Formula, Space group, Theory, Result
InLiSiF6, P-31c, ML-DFT-r2SCAN, effective mass of a hole (m*_h) 1.46 m₀
PmRh3S3Cl6, Pmn21, ML-r2SCAN+rVV10, effective mass of a hole (m*_h) 3.18 m₀
GaAg2(SO4)4, C2/m, ML-DFT-r2SCAN, effective mass of a hole (m*_h) 3.9 m₀
BaNa2Te2, P-6m2, "ML-HSE06 with spin-orbit coupling where it matters, averaged at 300 K, over all directions", avg. m_h* at the HSE06 level 0.90 m₀
Na2Zr3OF12, R-3m, ML-DFT-r2SCAN, effective mass of a hole (m*_h) 17.0 m₀
NiSnB2O6, Imma, ML-r2SCAN+U+rVV10, effective mass of a hole (m*_h) 2.59 m₀
CrCdMg14O16, Pmmm, ML-r2SCAN+U, effective mass of a hole (m*_h) 4.0 m₀
Tl5NaBr6, C2/m, ML-DFT-r2SCAN, effective mass of a hole (m*_h) 0.58 m₀
FeLa3Rb2Se2O13, P-1, ML-r2SCAN+U, effective mass of a hole (m*_h) 8.6 m₀
GaAg3Ba3Te6, Cmc21, ML-r2SCAN+rVV10, effective mass of a hole (m*_h) 0.60 m₀
In2(CN2)3, Im-3, ML-DFT-r2SCAN, effective mass of a hole (m*_h) 2.46 m₀
CsSbP2O8, P2/c, ML-DFT-r2SCAN, effective mass of a hole (m*_h) 6.0 m₀